Approximate values: calculated results with some random noise added.

For the Si-vacancy pair (Si_Al–V_O) in α-Al2O3 (remark: Si_Al–v_O can rearrange into a lower defect), we find the approximate hybrid DFT (HSE06) association energy for neutral pair from neutral constituents (positive if bound) to be 1.40 eV.
Estimated E_CBM - E(5+/4+) for a N atom occupying an O lattice site (N_O) in monoclinic ZrO2 (approximate hybrid DFT (HSE06)): about 4.1 eV.
This section concerns N on O's site next to a vacancy of O in MgO (Fm-3m), whose E(0/-) - E_VBM in approximate PBE0 is 4.9 eV.
Within the approximate DFT (r2SCAN) approximation, the Gibbs energy of GB segregation for hydrogen in rhodium at 750 K takes the value -0.55 eV.
